A machine-learned model estimated all of the following values to approximate the stated functional; they are not calculations or measurements. Some random noise has been added.

Result for a La–Sc defect pair (LaW–ScW) in 2H-tungsten disulfide (P6₃/mmc), ML-predicted HSE06 level, binding energy (positive if they attract) (between neutral defects): 0.6 eV.
Based on ML-predicted HSE06, the binding energy (positive if they attract) (between neutral defects) for S on O's site next to interstitial N in cubic Sc2O3 (Ia-3) is estimated at about 0.64 eV.
For a Te–S defect pair (Te_O–S_i) in magnesium oxide (MgO), the complex binding energy (positive if bound) for neutral pair from neutral constituents expected from ML-predicted HSE06 is 0.4 eV.
Property: binding energy (separated minus paired, all defects neutral); system: one manganese atom adsorbed on the sheet next to an extra ruthenium atom on the monolayer in monolayer molybdenum disulfide; ML-predicted HSE06 value: 1.91 eV.
This section concerns Na incorporated on the Sn sublattice complexed with La incorporated on the Sn sublattice in tetragonal SnO, whose pairing energy for neutral defects (positive if bound) in ML-predicted HSE06 is 0.3 eV.
The ML-predicted HSE06 number for the pair binding energy (> 0 is attractive) for neutral defects of the Ag-vacancy pair (Agᵢ–V_{In}) in CuAu-type In₀.₅Ga₀.₅As (modeled as an ordered alloy) is about 2.4 eV.
In the case of As on Si's site next to H on O's site in α-quartz SiO2 (P3221), the E_b (neutral pair from neutral constituents, positive if bound) from ML-predicted HSE06 is about 4.93 eV.
For Ag on N's site next to As on O's site in Si2N2O (Cmc21), the ML-predicted HSE06 binding energy (positive if they attract) (between neutral defects) is 1.6 eV.
Entry for the F-Au pair (F_i–Au_i) in ZrSiO4 (I41/amd, #141): ML-predicted HSE06 association energy (neutral defects, energy cost of separating the pair) = 2.3 eV.
We consider a nitrogen-on-oxygen substitution paired with a phosphorus-on-oxygen substitution in ordered Hf0.5Zr0.5O2 (Pc, an ordered alloy), for which the ML-predicted HSE06 binding energy (positive if they attract) (between neutral defects) is about 1.32 eV.
Here the binding energy (positive if they attract) (between neutral defects) for the V_Si–Clᵢ complex in zircon (ZrSiO₄) is given by ML-predicted HSE06 as about 8.4 eV.
Applied to Nb_i-La_In in bixbyite In2O3 (Ia-3, #206), ML-predicted HSE06 gives the pair binding energy (neutral pair from neutral constituents, positive = bound) as 0.0 eV.
